ML-r2SCAN meta-GGA predicts that Zr3InGaPd2 [F222] has an elastic constant (C33) of 190 GPa.
ML-r2SCAN+rVV10 gives Se3S2 [C2] an elastic constant (C33) of 35 GPa.
ML-r2SCAN meta-GGA predicts that Ba2(AsO4)F [Pnnm] has an elastic constant (C33) of 103 GPa.
ML-r2SCAN meta-GGA gives MoRh4Pt2 [P1] an elastic constant (C33) of 457 GPa.
ML-r2SCAN meta-GGA predicts that CaNi4B4 [P42/n] has an elastic constant (C33) of 353 GPa.
ML-r2SCAN meta-GGA predicts that Sr8AmZn3PO11 [P2_12_12_1] has an elastic constant (C33) of 152 GPa.
ML-r2SCAN meta-GGA predicts that Ca2Cu6P5 [I4/mmm] has an elastic constant (C33) of 173 GPa.
ML-r2SCAN meta-GGA predicts that Ba6CrIn4IrSe8O2 [R3m] has an elastic constant (C33) of 78 GPa.
ML-r2SCAN meta-GGA predicts that Ta10Pd3Pt2Rh5 [Cmmm] has an elastic constant (C33) of 394 GPa.
ML-r2SCAN meta-GGA gives YMg3Co [P2_1/m] an elastic constant (C33) of 82 GPa.
ML-r2SCAN meta-GGA gives SiRh5In4 [P4/mmm] an elastic constant (C33) of 226 GPa.
ML-r2SCAN meta-GGA gives Na10AgSbTeAs2 [Cmcm] an elastic constant (C33) of 42 GPa.
ML-r2SCAN+rVV10 gives C26H26Cl4P2W [P-1] an elastic constant (C33) of 20 GPa.
ML-r2SCAN meta-GGA predicts that Rh3O2As [P-3m1] has an elastic constant (C33) of 250 GPa.
ML-r2SCAN meta-GGA predicts that Ca2Mg2Co7Pt2 [P4/mmm] has an elastic constant (C33) of 140 GPa.
ML-r2SCAN+U predicts that Sr2YMnO5 [Pc] has an elastic constant (C33) of 182 GPa.
ML-r2SCAN meta-GGA predicts that Tb2MgGe3Sn4 [P-4m2] has an elastic constant (C33) of 89 GPa.
ML-r2SCAN meta-GGA predicts that YZr4Al [P-6m2] has an elastic constant (C33) of 143 GPa.
ML-r2SCAN meta-GGA predicts that LaYAlInS4 [Cmcm] has an elastic constant (C33) of 87 GPa.
ML-r2SCAN meta-GGA gives La2Ir4AlP3 [P-4m2] an elastic constant (C33) of 274 GPa.
ML-r2SCAN+rVV10 gives K2HgSe2 [Pbcm] an elastic constant (C33) of 34 GPa.
ML-r2SCAN meta-GGA gives Sc5Co9 [R-3m] an elastic constant (C33) of 222 GPa.
ML-r2SCAN meta-GGA gives YbAuAl2 [R-3m] an elastic constant (C33) of 166 GPa.
ML-r2SCAN+rVV10 predicts that Mn(SeON)2 [C2/m] has an elastic constant (C33) of 16 GPa.